Surrogate-model predictions

## GaN, complex formed by a Nb-for-Ga substitution and a La-for-Ga substitution
surrogate HSE06 results
binding energy (positive if they attract) (La_Ga(0) + Nb_Ga(0) → La_Ga–Nb_Ga(0)): 0.25 eV

## 4H-SiC, complex formed by interstitial Cu and a B-for-C substitution
ML-predicted HSE06 results
binding energy (positive if they attract) (B_C(0) + Cu_i(+1) → B_C–Cu_i(+1)): 0.86 eV

## monoclinic ordered Hf$_{0.5}$Zr$_{0.5}$O$_2$ [Pc, #7], complex formed by an O vacancy and a Ge-for-Hf substitution, chemically ordered alloy
ML-HSE06 results
remark: shallow levels aren't counted
transition level below conduction band (0/-1): 1.18 eV

## tetragonal HfSiO$_4$ [I4$_1$/amd, #141], complex formed by a Sc-for-Hf substitution and a Be-for-Hf substitution
ML-predicted HSE06 results
binding energy (positive if they attract) (Be_Hf(-1) + Sc_Hf(-1) → Be_Hf–Sc_Hf(-2)): -0.05 eV